Machine-learning estimates, not calculations

We ran ML-predicted HSE06 on the B_Hf-Ta_Hf complex in monoclinic HfO2 and found that its neutral complex dissociation energy is 4.09 eV.
We ran ML-predicted HSE06 on a nearest-neighbor pair of interstitial Cu and substitutional Y on the Ge sublattice in α-quartz GeO2 [P3121] and found that its pair binding energy for a Fermi level at the host's own trapped hole's level is -0.54 eV.
When the Ga_Se-S_Se pair in zinc-blende ZnSe [F-43m] is calculated with ML-predicted HSE06 (remark: shallow levels aren't counted), the ε(+3/+1) referenced to the valence band edge is 0.15 eV.
When magnesium substituting for silicon beside an As_Si substitution in beta-Si3N4 is calculated with ML-HSE06, the binding energy of the complex formed via As_Si(+1) + Mg_Si(-2) → As_Si–Mg_Si(-1) is 1.39 eV.
We ran ML-HSE06 on interstitial Co next to interstitial Mn in silicon and found that its reaction energy gain for Co_i(+1) + Mn_i(0) → Co_i–Mn_i(+1) is 0.47 eV.
We ran ML-HSE06 on the Mo monovacancy and Al at a site normally held by Mo on neighbouring sites in bulk 2H-MoS2 and found that its binding energy (positive if they attract) (between neutral defects) is 1.17 eV.
When vacancy-assisted Ge on Ga sites (with V_Ga) in charge state +2 in GaSb (zinc-blende) is calculated with ML-r2SCAN, the hopping barrier for long-range diffusion is 1.89 eV.
When C occupying one O site and the Co_i defect side by side in θ-Al2O3 [C2/m] is calculated with ML-predicted HSE06, the charge-conserving binding energy for C_O(-2) + Co_i(+1) → C_O–Co_i(-1) is 2.37 eV.